Li4Mg3GeAsPd (C2) was studied in ML-DFT-r2SCAN, where its imaginary part of the dielectric constant due to interband transitions at 0.75 eV equals 18.
Within ML-DFT-r2SCAN, Fe2GeAsSe2 (C2, #5) is found to have an imaginary part of the dielectric constant due to interband transitions at 0.75 eV of 15.
Within ML-DFT-r2SCAN, SrIr3 (P63/mmc, #194) is found to have an imaginary part of the dielectric constant due to interband transitions at 0.75 eV of 49.
Within ML-DFT-r2SCAN, ZnAu2Ca5 (I4/mcm, #140) is found to have an imaginary part of the dielectric constant due to interband transitions at 0.75 eV of 49.
PaCaAs5 (Cmmm, #65) was studied in ML-DFT-r2SCAN, where its imaginary part of the dielectric constant due to interband transitions at 0.75 eV equals 25.
PtAuSr (P-6m2, #187) was studied in ML-DFT-r2SCAN, where its imaginary part of the dielectric constant due to interband transitions at 0.75 eV equals 5.
WInSi2 (I-4m2, #119) was studied in ML-DFT-r2SCAN, where its imaginary part of the dielectric constant due to interband transitions at 0.75 eV equals 16.
Co4Pd4Ir (I4/mmm, #139) was studied in ML-DFT-r2SCAN, where its imaginary part of the dielectric constant due to interband transitions at 0.75 eV equals 68.
Within ML-DFT-r2SCAN, BiSn4Zn6MgBa2 (P-4m2, #115) is found to have an imaginary part of the dielectric constant due to interband transitions at 0.75 eV of 26.
Pd2NiCoLa4 (P3m1, #156) was studied in ML-DFT-r2SCAN, where its imaginary part of the dielectric constant due to interband transitions at 0.75 eV equals 42.
Within ML-DFT-r2SCAN, Bi2Mn3 (P63/mmc, #194) is found to have an imaginary part of the dielectric constant due to interband transitions at 0.75 eV of 36.
Within ML-DFT-r2SCAN, Ga5Y3 (Cmcm, #63) is found to have an imaginary part of the dielectric constant due to interband transitions at 0.75 eV of 45.
Within ML-DFT-r2SCAN, InCu9Pd2 (P4/mmm, #123) is found to have an imaginary part of the dielectric constant due to interband transitions at 0.75 eV of 39.
Hg5Au12In2 (Immm) was studied in ML-DFT-r2SCAN, where its imaginary part of the dielectric constant due to interband transitions at 0.75 eV equals 72.
Within ML-DFT-r2SCAN, FeTi20Hf6C27 (Fm-3m, #225) is found to have an imaginary part of the dielectric constant due to interband transitions at 0.75 eV of 33.
Within ML-DFT-r2SCAN, BiGa4Mg5 (P4/mmm, #123) is found to have an imaginary part of the dielectric constant due to interband transitions at 0.75 eV of 47.
Al2CuPdY (I-4m2, #119) was studied in ML-DFT-r2SCAN, where its imaginary part of the dielectric constant due to interband transitions at 0.75 eV equals 43.
Within ML-DFT-r2SCAN, Ga3Ce (Fm-3m, #225) is found to have an imaginary part of the dielectric constant due to interband transitions at 0.75 eV of 56.
Within ML-DFT-r2SCAN, Au4La2NbSi4 (Immm, #71) is found to have an imaginary part of the dielectric constant due to interband transitions at 0.75 eV of 33.
Within ML-DFT-r2SCAN, HoMg2Sc (Cmcm, #63) is found to have an imaginary part of the dielectric constant due to interband transitions at 0.75 eV of 36.
CuZrY (C2/m, #12) was studied in ML-DFT-r2SCAN, where its imaginary part of the dielectric constant due to interband transitions at 0.75 eV equals 53.
Within ML-DFT-r2SCAN, ordered Ba0.5Sr0.5Zn5 (Pmmm, #47) is found to have an imaginary part of the dielectric constant due to interband transitions at 0.75 eV of 43.
Within ML-DFT-r2SCAN, Li5HfTi3Pd5 (C2/m) is found to have an imaginary part of the dielectric constant due to interband transitions at 0.75 eV of 46.
Co3CuP4IrRh3 (Pm) was studied in ML-DFT-r2SCAN, where its imaginary part of the dielectric constant due to interband transitions at 0.75 eV equals 32.